## Sr4Hg6Te5O25 [Cmcm]
ML-DFT-r2SCAN results
E_f: -1.4 eV atom⁻¹

## NaAlO2 [Pna21]
ML-r2SCAN, without spin-orbit coupling, over all directions results
me*: 0.4 mₑ

## film of Sc3CoC4 on SiGe(110)
ML-r2SCAN with HSE06 band edges results
remark: this method failed a lab check
electron Schottky barrier: 0.6 eV

## Sb2Te2O7 [C2/m, #12]
ML-r2SCAN+rVV10 results
valence-band hole effective mass: 1.6 mₑ